Estimated by a model fitted to DFT

ML-predicted r2SCAN+rVV10 run on ZnF2 (110)/MgSe2 (110) finished: ideal work of separation = 1.3 J/m2